Estimates, from a fitted model

# ML-estimated atomic volume [Å³]; ML-estimated thermal conductivity [W/(cm K)]
Y7Ag12Cl2 22 0.176
Ti3Os 15.9 0.199
ClCu₃ErO₈Si₂ 12.6 0.0258
Ga$_2$Sb$_3$O$_2$ 22 0.0297
YTeF 24 0.0349
CsInTe2O8 (P21/c) 16.0 0.0287
HgC$_2$Cl$_4$ 24 0.0095
HoLaSe3 27 0.0112